Estimates for ideal, clean interfaces

formula & theory & remark & work of separation [J/m²] \\
\hline
Im-3m iron(110)/F-43m cadmium sulfide (110) interface & ML-r²SCAN+rVV10 & this method failed a lab check: work of separation & 1.83 \\